Estimated by a model fitted to DFT

* ZnTe in F-43m, Mn on Zn's site next to Mo on Zn's site: estimated hybrid DFT (HSE06) binding energy (positive if they attract) (between neutral defects) 0.22 eV
* anatase TiO₂ in I4₁/amd, No. 141, Hᵢ-Be_Ti pair: ML-estimated hybrid DFT (HSE06) binding energy (positive if they attract) (Be_Ti(-2) + H_i(+1) → Be_Ti–H_i(-1)) 0.67 eV
* tetragonal GeO₂, N_O-C_O pair: ML-predicted hybrid DFT (HSE06) binding energy (positive if they attract) (between neutral defects) 1.42 eV
* β-Ga₂O₃, F_O-Ag_Ga pair: ML-estimated hybrid DFT (HSE06) binding energy (positive if they attract) (Ag_Ga(+1) + F_O(+1) → Ag_Ga–F_O(+2)) 0.16 eV